At the ML-r2SCAN+rVV10 with HSE06 band edges level, arsenic on the sulfur site (As_S) in trechmannite AgAsS2 (remark: further charges may be stable) shows a (+/0) donor level above the valence band of 0.37 eV.
At the ML-r2SCAN+U+rVV10 level, Sr3Ta3V21O43 (P3, trigonal) shows an estimated bandgap of 0.51 eV.
According to ML-r2SCAN, Be2NbAl8BN12 (Pc, monoclinic) has a r2SCAN-calculated ε_inf of 4.88.
According to ML-r2SCAN with HSE06 band edges, the ErS/c-BN(110) metal-semiconductor junction (remark: this method failed a lab check; 4f levels left out) has an n-type barrier height of 2.27 eV.
At the ML-HSE06 level, O vacancy in SiP2O7 (P21/c) (remark: further charges may be stable) shows a (+/0) donor level above the valence band of 2.42 eV.
At the ML model of a dielectric-dependent hybrid with spin–orbit coupling level, the β-Ga0.5Al1.5O3/β-Ga1.25Al0.75O3 heterojunction, coherently strained to (−201)-oriented β-AlIn0.25Ga0.75O3 (remark: this method failed a lab check) shows a CBM of β-Al0.75Ga1.25O3 relative to β-Al1.5Ga0.5O3 of -0.63 eV.
According to ML-r2SCAN+rVV10, Mg2SiTe4 (I-4, tetragonal) has an effective mass of electrons of 0.53 m0.
According to ML-r2SCAN with HSE06 band edges, lithium replacing magnesium (Li_Mg) in MgAlF5 (C2221, orthorhombic) (at the allowed chemical potentials that minimize its formation energy) (remark: further charges may be stable) has a defect formation energy at mid-gap of -0.97 eV.
According to ML-r2SCAN with HSE06 band edges, Ni on Zn's site in ZnAlPSe (R3m) (in the growth that favours it most) (remark: further charges may be stable) has a defect formation energy at mid-gap of 1.11 eV.
At the ML-r2SCAN with hybrid band edges level, amorphous Zr0.9Al0.1O1.95 on Si3Ge (remark: a learned potential made the glass; this method failed a lab check) shows a CBM of Zr0.9Al0.1O1.95 relative to Si3Ge of 1.41 eV.
According to ML-r2SCAN, Zr3IrZn8 (P3m1) has an estimated bandgap of 0.00 eV.
At the ML-DD-RSH-CAM level, interstitial phosphorus (P_i) in BeZnSnGeP4 (I-4, tetragonal) (remark: further charges may be stable) shows a (0/-) acceptor level above the valence band of 1.20 eV.